Predictions of a model fitted to DFT for known or invented materials (not calculations):

We ran ML-HSE06 + spin-orbit coupling on the interface of In$_{0.9375}$Ga$_{0.0625}$As$_{0.9375}$Sb$_{0.0625}$ with GaAs$_{0.625}$Sb$_{0.375}$, strained to GaSb (001) (remark: this method failed a lab check) and found that its valence band discontinuity ΔE$_{v}$ (positive if higher in In$_{0.9375}$Ga$_{0.0625}$As$_{0.9375}$Sb$_{0.0625}$) is -0.38 eV.
When In0.875Al0.125As/In0.9375Al0.0625P on GaAs(001) is calculated with ML-HSE06 + spin-orbit coupling (remark: this method failed a lab check), the conduction band discontinuity ΔE$_{c}$ (positive if higher in In$_{0.9375}$Al$_{0.0625}$P) is 0.37 eV.
When K2ZrTeS2 (space group Cmcm) is calculated with ML-HSE06, the optical permittivity ε$_{opt}$ is 4.69.
We ran ML-r2SCAN on Cu5 La6 Ru2 W12 Zn9 (space group I4mm) and found that its K$_{0}$ is 122 GPa.
We ran ML-r2SCAN on Ir$_{3}$N (iridium nitride) (space group P-6m2) and found that its room-temperature resistivity is 12.1 uOhm cm.
When Nb1 O14 Ta1 Ti2 W1 Zr1 (space group P2$_{1}$/m) is calculated with ML-HSE06, the estimated E$_{gap}$ is 3.56 eV.
When a (11-20)-oriented surface of V-Fe compound V$_{3}$Fe$_{4}$ (space group R-3) is calculated with ML-r2SCAN, the WF is 4.45 eV.
We ran ML-r2SCAN on the Zr$_{3}$Ga$_{2}$/Si(110) metal-semiconductor junction and found that its γ$_{int}$ is -0.04 J/m2.
When K$_{9}$H$_{9}$C$_{12}$N$_{10}$O$_{8}$ (space group P-42$_{1}$m) is calculated with ML-r2SCAN+rVV10, the estimated E$_{gap}$ is 4.64 eV.
We ran ML-r2SCAN on Cs3EuSb2O6 (space group P-3m1) and found that its electron effective mass is 8.1 mₑ.
When the Al(111) [Fm-3m]/Bi$_{12}$GeO$_{20}$(110) [I23] interface is calculated with ML-r2SCAN+rVV10 (remark: this method failed a lab check), the work of interfacial separation is 1.45 J/m2.
We ran ML-r2SCAN on the (111) surface of NbB (space group Cmcm) and found that its surface energy σ is 3.19 J/m2.